Machine-learning estimates, not calculations

Q: What does ML-HSE06 give for the Mg_Al–Be_Al complex in alpha-alumina in R-3c, rhombohedral?
A: The binding energy (positive if they attract) (between neutral defects) is 0.88 eV.

Task: estimate the ML-HSE06 result for a defect pair of a bromine-for-arsenic substitution and an antimony-for-gallium substitution in gallium monoarsenide.
Answer: binding energy (positive if they attract) (Br_As(0) + Sb_Ga(+2) → Br_As–Sb_Ga(+2)) 0.46 eV

Task: estimate the estimated HSE06 result for the Cu_i–P_Ca complex in cubic calcium fluoride.
Answer: binding energy (positive if they attract) (P_Ca(-2) + Cu_i(-1) → P_Ca–Cu_i(-3)) 2.82 eV

Q: What does ML-predicted HSE06 give for the As_O–As_In complex in c-indium oxide?
A: The binding energy (positive if they attract) (As_In(+2) + As_O(-1) → As_In–As_O(+1)) is 2.08 eV.

Q: What does estimated HSE06 give for the V_O–As_O complex in ordered Hf0.5Zr0.5O2 in Pc, monoclinic (ordered alloy)?
A: The binding energy (positive if they attract) (Fermi level at the conduction band's bottom) is 0.6 eV.

Q: What does estimated HSE06 give for the Si_Sn–N_O complex in cassiterite (tin dioxide)?
A: The binding energy (positive if they attract) (Fermi level at mid-gap) is 0.12 eV.

Task: estimate the ML-predicted HSE06 result for the Ta_Mo–Sb_Mo complex in 2H-molybdenum disulfide in P6_3/mmc, hexagonal.
Answer: binding energy (positive if they attract) (Fermi level at mid-gap) -0.45 eV

Q: What does ML-estimated HSE06 give for the Cr_i–C_i complex in zinc-blende indium phosphide?
A: The binding energy (positive if they attract) (C_i(0) + Cr_i(0) → C_i–Cr_i(0)) is 1.38 eV.